Note: every value here is a machine-learned estimate of the named method's result; none was calculated or measured. Some random noise has been added.

Entry for the Ru(0001)/BaO-ended cubic perovskite-type BaZrO3(001) junction incorporating 5.7 atoms of O per square nanometre (remark: this method failed a lab check: a work of adhesion's change between two substrates): ML-predicted r2SCAN+rVV10 interfacial work of separation (both surfaces relaxed, impurity retained by the one that binds it more strongly) = 0.84 J/m².
The ML-predicted HSE06 binding energy (neutral pair relative to its separate neutral parts, positive if bound) for an interstitial Al atom adjacent to the Au interstitial in GaN (P63mc) is 1.9 eV.
Property: trap binding energy (last interstitial only, all species neutral, positive if trapped); system: the complex formed when a single Al interstitial joins a vacancy with three Al on neighbouring lattice sites in germanium; ML-predicted HSE06 value: 3.52 eV.
In the ML-predicted HSE06 description of one Co atom in an interstitial position trapped by the vacancy-centred C2V cluster in silicon, the attachment energy (one extra neutral interstitial joining a neutral cluster, positive if bound) is about 3.6 eV.
For reference, the ML-predicted r2SCAN+rVV10 work of separation (relaxed separated slabs minus the joined interface, per unit area, with the impurity on its preferred side) for Ni(001) on β-gallia-type Ga2O3(010) with 3/4 ML of C trapped beneath the film (remark: this method failed a lab check: a work of adhesion's change between two substrates) is 1.51 J/m2.
If ML-predicted HSE06 is used for a single Mo atom replacing Si in the first coordination shell of substitutional Pt on the Si site in hafnon, HfSiO4, the resulting pair dissociation energy (energy needed to split the neutral pair into isolated neutral defects) is 1.83 eV.
With exchange and correlation described by ML-predicted r2SCAN, the segregation energy (dopant energy at the best interface site minus that inside the semiconductor) for an interface between RhBi and Si(001) containing the F_i defect (remark: an idealized interface) is about -0.9 eV.
We consider the P-on-Si substitution at an interface site in the amorphous Al0.6Nd0.4O1.5/Si(001) stack (remark: an idealized interface; a learned potential made the glass), for which the ML-predicted r2SCAN segregation energy per dopant atom is -0.5 eV.
With exchange and correlation described by ML-predicted HSE06, the interstitial detachment energy (cost of moving the added interstitial far from the cluster, all species neutral) for the defect in Ge made by adding interstitial O to a cluster of three N substituted next to a vacancy is 1.1 eV.
For the 1NN complex of one Co atom in place of a host Si atom with the Sb_O substitutional defect in Si2N2O, the ML-predicted HSE06 binding energy (energy released when two neutral defects form a neutral pair) is about 2.9 eV.
What does ML-predicted HSE06 give for the defect-pair binding energy of the 1NN complex of Te on the O sublattice with Zn at an interstitial site in wurtzite BeO (remark: all defects neutral)? -0.2 eV.
Based on ML-predicted r2SCAN, the interface segregation energy (lowest-energy interface site minus semiconductor bulk site) for N on a host lattice site at the interface of Zn on SiGe(110) (remark: an idealized interface) is estimated at -1.6 eV.
According to ML-predicted r2SCAN+rVV10, the relaxed work of separation (impurity left on the energetically preferred surface) for Rh(111) bonded to O-ended PdCoO2(0001) (delafossite structure) with 1.0e15 Mg atoms per square centimetre in between (remark: this method has passed no lab check, and failed one on pairs that react) equals 3.7 J/m².
[ML-predicted HSE06] The sequential binding energy (energy with which the preformed neutral cluster holds one further neutral interstitial) for an interstitial Pt atom added to the vacancy-centred As4V cluster in germanium is 2.8 eV.
[ML-predicted r2SCAN] The best-site segregation energy (interface minus semiconductor interior) for a substitutional Ga atom at the boundary between SiGe(001) and a film of Tm (hcp) (remark: an idealized interface) is -0.43 eV.
For the work of separation (relaxed, with the impurity staying on whichever surface gives the lower energy) of Ag(001) on baddeleyite-type ZrO2(-111) with C at 5.6 atoms per nm² trapped beneath the film (remark: this method failed a lab check: a work of adhesion's change between two substrates), ML-predicted r2SCAN+rVV10 yields 1.0 J/m2.
Next is the Ag(001)/SnO2(101) (rutile structure) junction incorporating Ti at an areal density of 11.7 nm^-2 (remark: not checked against measurements), where ML-predicted r2SCAN puts the work of separation after relaxation at about 1.80 J/m2.
Next is the F_i defect where Re (hcp) meets Si(111) (remark: an idealized interface), where ML-predicted r2SCAN puts the energy of segregation (dopant at the optimal interface site minus dopant in the semiconductor) at -1.1 eV.
